non-crystalline B2O3-SiO2-Ga2O3 (molar ratio 49.2:46.2:4.6)
functional: ML-r2SCAN+rVV10
remark: a learned potential made the glass
Young's modulus: 35 GPa

GeO6Rb2Te (Imma), substitutional Ba on the Rb site
functional: ML-PBE0
remark: further charges may be stable
transition level above valence band (+1/0): 2.8 eV

a-Al0.5Ta0.5O1.22N0.52 on 4H-SiC
functional: ML-r2SCAN with hybrid band edges
remark: a learned potential made the glass; this method failed a lab check
electron barrier: -0.1 eV

Pmmn TaNi3(010) on Fm-3m K2S(110)
functional: ML-r2SCAN+rVV10
remark: this method failed a lab check
work of separation: 1.5 J/m²